According to ML-r2SCAN+rVV10 and r2SCAN, Ca₃SrO₄ (space group C2/m, monoclinic) has an α_e of 2.47.
At the ML-r2SCAN meta-GGA level, Mg₂GeSnO₆ (space group R3, rhombohedral) shows an α_e of 1.35.
At the ML-r2SCAN meta-GGA level, Ta₇GdO₁₉ (space group P6₃22, hexagonal) shows an α_e of 4.1.
According to ML-r2SCAN meta-GGA, TaAlO₄ (space group I4₁md, tetragonal) has an α_e of 3.21.
At the ML-r2SCAN meta-GGA level, Bi₄B₆O₁₅ (space group C2/c, monoclinic) shows an α_e of 3.8.
At the ML-r2SCAN meta-GGA level, Sn2BrF3 (space group C2221) shows an α_e of 4.2.
According to ML-r2SCAN meta-GGA, La₂MgS₄ (space group Fd3̄m, cubic) has an α_e of 1.75.
At the ML-r2SCAN meta-GGA level, GaZn₃LuO₆ (space group R3, rhombohedral) shows an α_e of 1.34.
According to ML-r2SCAN meta-GGA, ZrLi₂SeO₆ (space group R3, rhombohedral) has an α_e of 2.22.
According to ML-r2SCAN meta-GGA, Cu₆GeWS₈ (space group P6₃mc, hexagonal) has an α_e of 0.181.
At the ML-r2SCAN meta-GGA level, Y₃NdTe₆ (space group P2₁/m, monoclinic) shows an α_e of 1.00.
According to ML-r2SCAN meta-GGA, GdAsO₄ (space group I4₁/amd, tetragonal) has an α_e of 2.01.
According to ML-r2SCAN meta-GGA, Ag5NbTe4F2 (space group Amm2) has an α_e of 0.87.
According to ML-r2SCAN meta-GGA, Sr2BN2I (space group P21/m) has an α_e of 2.13.
At the ML-r2SCAN meta-GGA level, KTlZrTe3 (space group P21/m) shows an α_e of 1.60.
At the ML-r2SCAN+rVV10 and r2SCAN level, MnC₄N₂H₄I₂ (space group I222, orthorhombic) shows an α_e of 6.1.